# Properties predicted by machine learning

Calculations on amorphous Al77Si23 oxynitride with 55% N with ML-r2SCAN+rVV10 (remark: a learned potential made the glass) yield an E_form of -2.08 eV per atom. With ML-r2SCAN+rVV10, we obtain for amorphous InGeSeS (atomic ratio In:Ge:Se:S = 27:3:12:58) (remark: a learned potential made the glass) an E_form of -0.42 eV per atom. With ML-r2SCAN+rVV10, we obtain for amorphous Ge50Te21P21Sb8 (remark: a learned potential made the glass) an E_form of 0.12 eV per atom. With ML-r²SCAN, we obtain for amorphous TiTaP (atomic ratio Ti:Ta:P = 39:33:28) (remark: a learned potential made the glass) an E_form of -0.62 eV per atom. With ML-r2SCAN+rVV10, we obtain for amorphous Zr45Hf32Al23 oxynitride with 27% N (remark: a learned potential made the glass) an E_form of -3.01 eV per atom. Calculations on amorphous Sc34.7Te6.6O45.8N12.9 with ML-r2SCAN+rVV10 (remark: a learned potential made the glass) yield an E_form of -2.94 eV per atom. Calculations on amorphous B87C7H6 at 2.095 g/cm³ with ML-r2SCAN+rVV10 (remark: a learned potential made the glass) yield an E_form of 0.24 eV per atom. Calculations on amorphous B81S19 oxide with ML-r2SCAN+rVV10 (remark: a learned potential made the glass) yield an E_form of -2.36 eV per atom. With ML-r²SCAN, we obtain for amorphous Ni48Au28Co24 (remark: a learned potential made the glass) an E_form of 0.14 eV per atom. Calculations on amorphous Ge18.1Te7.6Ta5.6Zn1.6O67.1 with ML-r2SCAN+rVV10 (remark: a learned potential made the glass) yield an E_form of -1.83 eV per atom. With ML-r2SCAN+rVV10, we obtain for amorphous InGeSbSe (atomic ratio In:Ge:Sb:Se = 28:24:17:31) (remark: a learned potential made the glass) an E_form of -0.18 eV per atom. Calculations on amorphous Hf74La16Si10 oxynitride with 19% N with ML-r2SCAN+rVV10 (remark: a learned potential made the glass) yield an E_form of -3.27 eV per atom. Calculations on amorphous W17.5Al16.8O41.4N24.3 with ML-r2SCAN+rVV10 (remark: a learned potential made the glass) yield an E_form of -2.01 eV per atom. With ML-r2SCAN+rVV10, we obtain for amorphous Si57Mg43 oxynitride with 25% N (remark: a learned potential made the glass) an E_form of -2.49 eV per atom. Calculations on amorphous Sn28.3Hf3.4Zn2.4O65.9 with ML-r2SCAN+rVV10 (remark: a learned potential made the glass) yield an E_form of -1.93 eV per atom. With ML-r2SCAN+rVV10, we obtain for amorphous Si17.5Al10.5Zr7O64.9 (remark: a learned potential made the glass) an E_form of -3.14 eV per atom. With ML-r2SCAN+rVV10, we obtain for amorphous In11Sn8.8Ga8.5Nb7.1O64.6 (remark: a learned potential made the glass) an E_form of -2.08 eV per atom. With ML-r2SCAN+rVV10, we obtain for amorphous MgCoN (atomic ratio Mg:Co:N = 89:4:7, ρ = 2.483 g/cm³) (remark: a learned potential made the glass) an E_form of 0.10 eV per atom. Calculations on amorphous Hf79Y12Ti9 oxide with ML-r2SCAN+rVV10 (remark: a learned potential made the glass) yield an E_form of -3.72 eV per atom. With ML-r²SCAN, we obtain for amorphous Ta42B30Zr13Fe15 (remark: a learned potential made the glass) an E_form of -0.16 eV per atom. Calculations on amorphous Si74Zr20Nb6 oxide with ML-r2SCAN+rVV10 (remark: a learned potential made the glass) yield an E_form of -3.08 eV per atom. With ML-r2SCAN+rVV10, we obtain for amorphous GeAsSe (atomic ratio Ge:As:Se = 29:6:65) (remark: a learned potential made the glass) an E_form of -0.17 eV per atom. With ML-r2SCAN+rVV10, we obtain for amorphous As44Ge25In21Te10 (remark: a learned potential made the glass) an E_form of -0.07 eV per atom. Calculations on amorphous In19.2Si8.6W6.5O65.6 with ML-r2SCAN+rVV10 (remark: a learned potential made the glass) yield an E_form of -2.20 eV per atom.